GaB4As5 [P3m1] | ML-r2SCAN+rVV10 | shear modulus μ 106 GPa
HgMn2UO6(01-18) slab [R3], from the bulk band edges | ML-hybrid DFT (HSE06) | IP 5.91 eV